# A fitted model's guesses for real and hypothetical materials

Within ML-r2SCAN, a neutral selenium monovacancy (VSe) in ScInSe₃ in C2 (selenium chemical potential at its upper limit) is found to have an E_form of 1.98 eV.
Within ML-r2SCAN, CaCoSi in P4/nmm is found to have an electron-phonon resistivity at 300 K of 18.6 micro-ohm cm.
Within an ML model of a learned potential, a-Si₀.₁₂Sb₀.₁₈Te₀.₂₇S₀.₄₃ is found to have a density of 3.92 g/cm³.
Sn₂Sc₂Se₅ in P4/n was studied in ML-r2SCAN+rVV10, where its estimated band gap Eg equals 0.71 eV.
a-Al₀.₂₅In₀.₁₄Te₀.₂₉Se₀.₃₂ was studied in ML-r2SCAN (remark: a learned potential made the glass), where its εs equals 13.6.
amorphous Si74Al18Ca8 oxide was studied in ML-r2SCAN with HSE06's shift (remark: a learned potential made the glass; this method failed a lab check), where its estimated Eg (Tauc) equals 7.00 eV.
a (101̄5)-oriented In₃La surface in P6₃/mmc was studied in ML-r2SCAN+rVV10, where its γ_surf equals 0.96 J/m².
Within ML-r2SCAN+rVV10, a-SiGeCaOxNy (Si:Ge:Ca = 65:22:13, O:N = 47:53) (remark: a learned potential made the glass) is found to have a formation energy per atom (E_form) of -1.75 eV per atom.
Within ML-r2SCAN+U, MnCu₃Ac₄O₁₂ in Im3̄m is found to have an incompressibility of 166 GPa.
the interface between Fe(110) and Mo₅Si₃(101) was studied in ML-r2SCAN+rVV10 (remark: this method failed a lab check), where its work of separation equals 4.46 J/m².
Within ML-r2SCAN, a (021)-oriented Fe₄O₅ surface in C2 is found to have an IP of 4.44 eV.
Within ML-r2SCAN, quasi-harmonic to first order, Co₃Zn₄ in R3̄m is found to have a direction-averaged linear expansion coefficient αL(300 K) computed with the r2SCAN functional of 15.7 ×10⁻⁶ K⁻¹.
amorphous Lu2Mg2O5 on GaN was studied in ML-r2SCAN with hybrid band edges (remark: a learned potential made the glass; this method failed a lab check), where its CBO (barrier for electrons) equals 1.15 eV.
Within ML-HSE06+SOC, Al0.9375Ga0.0625P/AlAs0.5P0.5 on GaAs(001) (remark: this method failed a lab check) is found to have a CBO (AlAs₀.₅P₀.₅ relative to Al₀.₉₃₇₅Ga₀.₀₆₂₅P) of 0.17 eV.
Within ML-r2SCAN with HSE06 band edges, substitutional nickel on the iron site (NiFe) in FeY₃O₆ in Ia3̄ (remark: further charges may be stable) is found to have a (0/1−) charge transition level above the VBM of 1.56 eV.
Zn8Br12Cl3F in P-4m2 was studied in ML-r2SCAN+rVV10, where its hole eff. mass equals 1.98 m_e.
The (10-11) surface of Au7P10I in P-62m was studied in ML-r2SCAN+rVV10, where its γ_surf equals 0.91 J/m².
a (100)-oriented Ni₃SnPr surface in Pnma was studied in ML-RPBE, where its RPBE-calculated carbon adsorption energy ΔE_C* equals 2.03 eV.
NiK₂O₂ in Immm was studied in ML-r2SCAN, where its ΔEf equals -1.29 eV per atom.
Within ML-r2SCAN with HSE06's shift, a-W₀.₂₃Si₀.₂₁Se₀.₅₆ (remark: a learned potential made the glass; this method failed a lab check) is found to have an estimated Eg (Tauc) of 2.00 eV.
Within ML-r2SCAN, a (001)-oriented Au₄Pt₃NiEr₂Sr₉ surface in Pmc2₁ is found to have a γ_surf of 0.50 J/m².
Within ML-r2SCAN, K₂SeO₃ in P2₁/c is found to have an electron effective mass m* of 2.05 m_e.
In₂Hf₃N₂ in C2/m was studied in ML-r2SCAN, quasi-harmonic to first order, where its direction-averaged linear expansion coefficient αL(300 K) computed with the r2SCAN functional equals 8.5 ×10⁻⁶ K⁻¹.
Within ML-r2SCAN+U, Ba₃SeSb₂O₉ in C2/m is found to have an electron effective mass m* of 0.51 m_e.